Surrogate-model predictions

According to surrogate r2SCAN+rVV10, B2 PrCd (110) on scheelite-type CaZnF4 (001) (remark: this method failed a lab check: work of separation) has a W_sep of 1.31 J m⁻². According to surrogate r2SCAN+rVV10, cubic Rb2Te (110) on SiC (110) [F-43m] has a W_sep of 0.84 J m⁻². At the surrogate r2SCAN+rVV10 level, Fm-3m Ir(100) on Pm-3m PbTiO3(110) (remark: this method failed a lab check: work of separation) shows a W_sep of 2.07 J m⁻². At the surrogate r2SCAN+rVV10 level, Cu3Au-type NbIr3 (100) on chalcopyrite CuInTe2 (001) (remark: this method failed a lab check: work of separation) shows a W_sep of 3.05 J m⁻². At the surrogate r2SCAN+rVV10 level, orthorhombic InOF (011) on orthorhombic RuSb2 (101) shows a W_sep of 1.23 J m⁻². At the surrogate r2SCAN+rVV10 level, cubic CoSi2 (110) on cubic MnSe (100) (remark: this method failed a lab check: work of separation) shows a W_sep of 1.33 J m⁻². At the surrogate r2SCAN+rVV10 level, tetragonal Zr3Ge (100) on hexagonal MnAs (10-10) shows a W_sep of 2.9 J m⁻². At the surrogate r2SCAN+rVV10 level, P63/mmc AlTi4N3(0001) on R-3m Bi(01-12) shows a W_sep of 3.03 J m⁻². At the surrogate r2SCAN+rVV10 level, the Mo2B (101) (CuAl2 type)/Fe (110) interface (remark: this method has passed no lab check, and failed one on pairs that react) shows a W_sep of 4.69 J m⁻². According to surrogate r2SCAN+rVV10, tetragonal PdHg (110) on tetragonal TaO2 (101) has a W_sep of 1.52 J m⁻². According to surrogate r2SCAN+rVV10, trigonal Hf2N2S (01-11) on trigonal BaMg2As2 (10-11) has a W_sep of 0.8 J m⁻². According to surrogate r2SCAN+rVV10, Pm-3m HfRu(110) on P212121 Ag2SiO3(010) (remark: this method failed a lab check: work of separation) has a W_sep of 3.36 J m⁻². According to surrogate r2SCAN+rVV10, Fm-3m Ca(100) on Cmce Ga(111) has a W_sep of 2.12 J m⁻². At the surrogate r2SCAN+rVV10 level, P63/mmc CaIn2P2(0001) on Fm-3m BaTe(100) shows a W_sep of 0.77 J m⁻². According to surrogate r2SCAN+rVV10, the Sr2TiO4 (001) (K2NiF4 type)/Os (0001) interface (remark: this method failed a lab check: a work of adhesion's change between two substrates) has a W_sep of 0.84 J m⁻². According to surrogate r2SCAN+rVV10, P-3m1 La2O3(01-11) on R-3m Bi2Se3(0001) has a W_sep of 0.45 J m⁻². At the surrogate r2SCAN+rVV10 level, CuAu-type NbIr (100) on H-phase Ti2AlN (0001) shows a W_sep of 5.72 J m⁻². At the surrogate r2SCAN+rVV10 level, tetragonal TaP (101) on cubic SrSe (100) (remark: this method failed a lab check: work of separation) shows a W_sep of 0.79 J m⁻². At the surrogate r2SCAN+rVV10 level, cubic RbI (110) on scheelite-type CaZnF4 (112) shows a W_sep of 0.4 J m⁻². According to surrogate r2SCAN+rVV10, orthorhombic Pd3Te2 (010) on cubic GaAs (110) (remark: this method failed a lab check: work of separation) has a W_sep of 1.16 J m⁻². At the surrogate r2SCAN+rVV10 level, cubic SiGe (110) on marcasite-type OsSb2 (110) shows a W_sep of 1.59 J m⁻². At the surrogate r2SCAN+rVV10 level, Pm-3m LiTl(100) on P-3m1 TiS2(0001) (remark: this method failed a lab check: work of separation) shows a W_sep of 1.78 J m⁻². At the surrogate r2SCAN+rVV10 level, P4/mmm PdHg(110) on P6/mmm LaGa2(0001) shows a W_sep of 2.38 J m⁻². According to surrogate r2SCAN+rVV10, I4/mmm Ca4Bi2O(001) on Pnma ThS2(011) has a W_sep of 0.67 J m⁻².